ML-r2SCAN with HSE06 band edges gives an Ir vacancy (VIr) in Ir<sub>3</sub>MgSb<sub>3</sub>Ti<sub>2</sub> (Cc) (in the growth that favours it most) (remark: further charges may be stable) a formation energy at the VBM for charge state 0 of 1.36 eV.

ML-r2SCAN with HSE06 band edges gives Gd incorporated on the Zn sublattice (GdZn) in MgSSeZn (P3m1) (in the growth that favours it most) (remark: further charges may be stable) a formation energy at the VBM for charge state 0 of 1.84 eV.

ML-r2SCAN with HSE06 band edges predicts that Mg incorporated on the Ga sublattice (MgGa) in Ag<sub>2</sub>Ga<sub>2</sub>S<sub>3</sub>Se (C2) (in the growth that favours it most) (remark: further charges may be stable) has a formation energy at the VBM for charge state 0 of 1.33 eV.

ML-r2SCAN+rVV10 with HSE06 band edges predicts that N incorporated on the S sublattice (NS) in CuS<sub>3</sub>Sb (R-3) (in the growth that favours it most) (remark: further charges may be stable) has a formation energy at the VBM for charge state 0 of 3.80 eV.